ML-r²SCAN predicts that Ta₁₂V (space group R3̄m) has an imaginary part of the dielectric constant due to interband transitions at 3 eV of 18.6. ML-r²SCAN gives BaZr₄(AsO₄)₆ (space group R3̄) a normal-incidence reflectance below the band gap of 0.073.